Surrogate-model predictions

When the 0 state of interstitially diffusing Si in LiTaO3 (rhombohedral) is calculated with surrogate r2SCAN, the rate-limiting migration barrier is 1.06 eV.
We ran ML-predicted HSE06 on the Al_Hf-Mo_Hf pair in monoclinic HfO2 (space group P21/c) (remark: shallow levels aren't counted) and found that its E(+1/0) − E_VBM is 2.93 eV.